ordered Ca0.5Sr0.5ZnOS in P3m1, No. 156 by ML-DFT-r2SCAN → G 36.8 GPa
NaLiRuCl6 in P-31c, No. 163 by ML-DFT-HSE06 → predicted band gap 1.62 eV